A fitted model's guesses (not first-principles results).

ZrVSe3 (C2221) by ML-HSE06 hybrid DFT -> estimated bandgap 1.0 eV
Au₇Cu (P4̄3m, no. 215) by ML-r2SCAN meta-GGA -> ρ(300 K) 5 μΩ cm
LaH₂/AlN(0001̄) Schottky junction by ML-r2SCAN with HSE06 band edges (remark: this method failed a lab check) -> n-type barrier height 2.7 eV
a-Al₅₀C₂₃N₂₇ (mass density 2.588 g cm⁻³) by ML-r2SCAN+rVV10 (remark: a learned potential made the glass) -> formation energy -0.6 eV/atom
VMg₂N₃ (Cmc2₁, no. 36), Ti dopant on a Mg site by ML-HSE06 hybrid DFT (remark: further charges may be stable) -> (+1/0) charge transition level above the VBM 2.7 eV
SnRuMnW (F4̄3m, no. 216) by ML-r2SCAN meta-GGA -> free-carrier plasma frequency 3.3 eV
Ni₃Y₂B (P6₃/mmc, no. 194) by ML-r2SCAN meta-GGA -> free-carrier plasma frequency 3.2 eV
P42/mnm IrO2(100) on I4/mmm Rb2CaH4(001) by ML-r2SCAN+rVV10 (remark: this method failed a lab check) -> interface separation energy 1.2 J m⁻²
PtTi₁₅Ta₄Sr₂O₄₄ (P1, no. 1) by ML-r2SCANh (remark: without LO-TO splitting) -> top zone-centre optical mode 912 cm-1
Re (P6₃/mmc, no. 194), dilute-limit Co incorporation by ML-r2SCAN meta-GGA -> solution energy E_sol (elemental solute reference) 0.3 eV
PtAl₂ (Immm, no. 71) by ML-r2SCAN meta-GGA -> compression modulus 142 GPa
ScCu₂La₃ (P4/mmm, no. 123) by ML-r2SCAN meta-GGA -> free-carrier plasma frequency 3.7 eV
Ge₃₂Te₃Se₈S₂₁ (R3m, no. 160), Tb dopant on a Ge site, Δμ at the growth limit of lowest defect ΔHf by ML-r2SCAN+rVV10 with HSE06 band edges (remark: further charges may be stable) -> defect formation energy with EF halfway between the VBM and CBM 1.2 eV
ThCrSnS₄ (R3̄, no. 148) by ML-r2SCAN meta-GGA -> compression modulus 48 GPa
a-Ge₂₉Si₁₂Se₅₉ by ML-HSE06 hybrid DFT (remark: a learned potential made the glass) -> estimated electronic gap not counting tail states 2.3 eV
Sr (Fm3̄m, no. 225), Sr vacancy (V_Sr) diffusion, path: the easiest by ML-r2SCAN+rVV10 on a learned potential's paths -> activation energy for migration 0.4 eV
hexagonal TiB₂(101̄1)/hexagonal InGaO₃(0001) Schottky contact, fit 4 by ML-r2SCAN+rVV10 with HSE06 band edges (remark: this method failed a lab check) -> n-type barrier height -0.2 eV
ordered Hf₀.₅Ti₀.₅N (Fd3̄m, no. 227) by ML-r2SCAN meta-GGA -> free-carrier plasma frequency 6.9 eV
Sc₃CuIr (C2/m, no. 12) by ML-r2SCAN meta-GGA -> estimated bandgap 0.0 eV
CdCs₆Ge₈ (Pa3̄, no. 205) by ML-r2SCAN+rVV10 -> compression modulus 16 GPa
GaBiScNb (F4̄3m, no. 216) by ML-r2SCAN meta-GGA -> free-carrier plasma frequency 2.4 eV
trigonal Si₃N₄(101̄0) deposited on cubic KMgF₃(110), fit 2 by ML-r2SCAN+rVV10 with HSE06 band edges -> Ev(Si₃N₄) - Ev(KMgF₃) 4.4 eV
junction between AlSb₀.₃₁₂₅As₀.₆₈₇₅ and AlSb₀.₁₈₇₅As₀.₈₁₂₅ (substrate: InP(110)) by ML-HSE06 + spin-orbit coupling (remark: this method failed a lab check) -> Ev(AlAs₀.₆₈₇₅Sb₀.₃₁₂₅) - Ev(AlAs₀.₈₁₂₅Sb₀.₁₈₇₅) 0.1 eV
ZnMg₁₄BaO₁₆ (Pmmm, no. 47) by ML-r2SCAN meta-GGA -> formation enthalpy -2.8 eV/atom